In0.625Al0.375P/Zn0.9375Mg0.0625Se on GaAs(001) | ML-HSE06 with spin–orbit coupling (remark: this method failed a lab check) | electron barrier from the first layer into the second -0.22 eV
I4/mmm In (001)/F-43m GaSb (100) | ML-r²SCAN+rVV10 with HSE06 band edges (remark: this method failed a lab check) | electron barrier 0.58 eV
amorphous Ni55B18Ti27 | ML-r²SCAN (remark: a learned potential made the glass) | formation energy -0.34 eV/atom
OsSc/Al2O3 interface | ML-r²SCAN (remark: a learned potential made the glass; this method failed a lab check) | effective work function 3.49 eV